According to ML-r2SCAN+rVV10, Ho3N2SeBr [No. 42] has a CB1–CB2 separation of 0.45 eV.
According to ML-r2SCAN+rVV10, RbHg2AlS4 [No. 23] has a CB1–CB2 separation of 1.69 eV.